{"formula": "N3WY", "sg": "P21/m", "case": "O_i defect", "xc": "ML-r2SCAN with HSE06 band edges", "remark": "further charges may be stable", "(1−/0) defect level above the top of the valence band [eV]": 1.56}
{"formula": "AuPt2Th2", "sg": "P1", "xc": "ML-r²SCAN", "ρ(300 K) [μΩ cm]": 51}
{"formula": "CsGaO6Se2", "sg": "C2/m", "xc": "ML-r²SCAN", "mean linear CTE at room temperature [10⁻⁶/K]": 16.2}
{"formula": "Nb2Si3Y3", "sg": "P63/mcm", "xc": "ML-r²SCAN", "modulus of rigidity [GPa]": 74}
{"formula": "Fe6O11Sr2", "sg": "Pnnm", "case": "V_O defect", "xc": "ML-r2SCAN with HSE06 band edges", "remark": "further charges may be stable", "(0/1+) defect level above the top of the valence band [eV]": 2.24}
{"formula": "Zr0.59Sc0.1As0.15S0.16 glass", "xc": "ML-r2SCAN with HSE06's shift", "remark": "a learned potential made the glass; this method failed a lab check", "predicted Tauc bandgap Eg [eV]": 2.89}
{"formula": "Mo2PtTi3", "sg": "Cmmm", "case": "neutral V_Ti defect, Ti-rich regime", "xc": "ML-r²SCAN", "energy of formation [eV]": 3.34}
{"formula": "F2RuY2", "sg": "I4/mmm", "xc": "ML-r2SCAN+U", "Drude plasma frequency [eV]": 2.63}
{"formula": "cubic CoSi2(111)/orthorhombic VB(010) junction", "xc": "ML-r2SCAN+rVV10", "remark": "this method failed a lab check", "work of separation W_sep [J/m^2]": 4.56}
{"formula": "Hg2ZnS3", "sg": "Cmc21", "xc": "ML-r2SCAN+rVV10", "modulus of rigidity [GPa]": 18.9}
{"formula": "SiMgSrOxNy glass (Si:Mg:Sr = 84:8:8, O:N = 71:29)", "xc": "ML-r²SCAN", "remark": "a learned potential made the glass", "predicted E_gap (incl. tail states) [eV]": 3.58}
{"formula": "Mg2O4Ti", "sg": "C2/m", "case": "(31-2) slab, from the bulk band edges", "xc": "ML-HSE06", "ionisation energy [eV]": 7.03}
{"formula": "SrSnO3/K0.5Ag0.5Ta0.75Nb0.25O3 heterojunction on YInO3(001)", "xc": "an ML model of a dielectric-dependent hybrid + SOC", "remark": "this method failed a lab check", "conduction band offset (K0.5Ag0.5Ta0.75Nb0.25O3 relative to SrSnO3) [eV]": -0.33}
{"formula": "AuCa3Cu8", "sg": "R3m", "xc": "ML-r²SCAN", "Drude plasma frequency [eV]": 4.01}
{"formula": "two-layer AuSe slab", "xc": "ML-r2SCAN+rVV10", "remark": "this method failed a lab check", "ideal work of separation [J/m^2]": 0.400}
{"formula": "AgCo2Zn3", "sg": "Cmmm", "case": "(021) slab", "xc": "ML-r²SCAN", "vacuum work function [eV]": 4.29}